Learned estimates of DFT results for materials that may not exist.

crystal  method  remark  barrier height Φ_Bn [eV]
Y5Sn3 on SiGe(110)  ML-r²SCAN with HSE06 band edges  this method failed a lab check  0.5
HfB2 on AlGaN2(0001)  ML-r²SCAN with HSE06 band edges  this method failed a lab check  2.4